{"formula": "La16P12Br5N", "sg": "R3m", "xc": "ML-r²SCAN+rVV10", "optical reflectivity R at 633 nm [%]": 23.4}
{"formula": "Cs2LiAlP2", "sg": "Ibam", "xc": "ML-r²SCAN+rVV10", "valence band DOS mass [m0]": 2.46}